ML-r²SCAN+rVV10 with HSE06 band edges gives I4/mmm TiAl3(101) on F-43m InP(110) (remark: this method failed a lab check) an n-SBH of 0.33 eV.

ML-r²SCAN+rVV10 with HSE06 band edges gives Hf2Si(211) on a Bi2O2Te(103) substrate (remark: this method failed a lab check) an n-SBH of -0.44 eV.

ML-r²SCAN+rVV10 with HSE06 band edges predicts that ZrTe3(001) on a CaS(100) substrate (remark: this method failed a lab check) has an n-SBH of 2.80 eV.

ML-r²SCAN+rVV10 with HSE06 band edges predicts that hexagonal C(0001) on a Nd2O2Te(103) substrate (remark: this method failed a lab check; 4f levels left out) has an n-SBH of 1.99 eV.